| Crystal | Symmetry | Case | Functional | Remark | Result |
|---|---|---|---|---|---|
| 38.9Sc2O3–61.1HfO2 glass (mol%) | - | - | ML-r2SCAN+rVV10 | a learned potential made the glass | E_form -3.77 eV per atom |
| Sc5In2Sb | I4/mcm | - | ML-r2SCAN | - | estimated band-gap energy 0.00 eV |
| SnFe6Rh12 | P1, No. 1 | neutral rhodium-site vacancy, Rh-rich | ML-r2SCAN | - | E_form 1.16 eV |
| AlKCs3Sb4P7 | Pnma, No. 62 | magnesium dopant on an aluminum site, in the growth that favours it most | ML-r2SCAN with HSE06 band edges | further charges may be stable | formation energy with the Fermi level at midgap 0.45 eV |
| (11-23)-oriented Cu3V2Ge surface | P63/mmc, No. 194 | - | ML-r2SCAN | - | surface formation energy 1.88 J m-2 |
| V2Ga5–InGaAs2(110) interface | - | - | ML-r2SCAN with HSE06 band edges | this method failed a lab check | E_c − E_F at the interface -0.04 eV |
| (10-14)-oriented Ca2La7Ge23Ir7Au5 surface | R-3m, No. 166 | - | ML-r2SCAN | - | vacuum work function 3.89 eV |
| Ga3CrSi3 | C2/m | (20-1) surface | ML-r2SCAN | - | surface formation energy 0.87 J m-2 |
| Pr5In3O12 | Ia-3d, No. 230 | - | ML-r2SCAN+U | - | formation enthalpy -2.93 eV per atom |
| Zr2Ni–SiGe(110) interface | - | - | ML-r2SCAN with HSE06 band edges | this method failed a lab check | E_c − E_F at the interface 0.58 eV |
| KNi2Se3 | R-3m | Se vacancy, in the growth that favours it most | ML-r2SCAN+rVV10 with HSE06 band edges | further charges may be stable | formation energy with the Fermi level at midgap 1.54 eV |
| trigonal SiO2(01-11) with a hexagonal MoN(11-20) overlayer | - | - | ML-r2SCAN+rVV10 with HSE06 band edges | this method failed a lab check | E_c − E_F at the interface 3.16 eV |